{"formula": "bilayer CrI3", "xc": "ML-r²SCAN+rVV10", "remark": "this method failed a lab check", "work of separation [J/m²]": 0.212}
{"formula": "bilayer HgI4O12", "xc": "ML-r²SCAN+rVV10", "remark": "this method failed a lab check", "work of separation [J/m²]": 0.757}
{"formula": "bilayer TaNi2Se3", "xc": "ML-r²SCAN+rVV10", "remark": "this method failed a lab check", "work of separation [J/m²]": 0.343}
{"formula": "bilayer BiSe2O5(OH)", "xc": "ML-r²SCAN+rVV10", "remark": "this method failed a lab check", "work of separation [J/m²]": 0.300}